Estimated by a model fitted to DFT

When Cmcm SnSe(010) deposited on P3₁21 BaZnO₂(011̄2) is calculated with ML-estimated r2SCAN+rVV10, the work of separation W_sep is 0.88 J/m2.

We ran ML-estimated r2SCAN+rVV10 on R3̄m PdCoO₂(011̄2) deposited on R3̄m CdCl₂(0001) (remark: this method failed a lab check: work of separation) and found that its work of separation W_sep is 0.32 J/m2.

When Im3̄m V(110) deposited on P4/mmm TiAl(101) is calculated with ML-estimated r2SCAN+rVV10, the work of separation W_sep is 4.48 J/m2.

When Pm3̄m ThTe(111) deposited on Pnma LaRhO₃(110) is calculated with ML-estimated r2SCAN+rVV10 (remark: this method failed a lab check: work of separation), the work of separation W_sep is 5.03 J/m2.

We ran ML-estimated r2SCAN+rVV10 on I4̄2d CaGeN₂(001) deposited on P2₁/c Bi₂O₃(101̄) and found that its work of separation W_sep is 1.08 J/m2.

We ran ML-estimated r2SCAN+rVV10 on R3̄m NaErS₂(101̄4) deposited on P4₂/mmc PtS(101) and found that its work of separation W_sep is 0.76 J/m2.

We ran ML-estimated r2SCAN+rVV10 on P6₃/mmc CuAlO₂(101̄0) deposited on P4/nmm SrHCl(001) and found that its work of separation W_sep is 0.29 J/m2.

We ran ML-estimated r2SCAN+rVV10 on P212121 BaGeO3(001) on I4122 CdAs2(110) and found that its work of separation W_sep is 0.8 J/m2.